Properties predicted by machine learning for materials that may not exist:

Within ML-r2SCAN+rVV10, monolayer HfS2 on Ni(100) is found to have a Wad (unrelaxed) of 1.76 J/m^2.

Mg_Sn in magnesium metastannate (R3c) was studied in ML-DD-RSH-CAM (remark: further charges may be stable), where its acceptor ionization energy (0/-) equals 2.40 eV.